# Machine-learning estimates for materials that may not exist (not first-principles results)

We ran ML-r2SCAN on the F4LiSb (110) surface [P213] (from the bulk band edges) and found that its E_vac − E_CBM is 2.19 eV.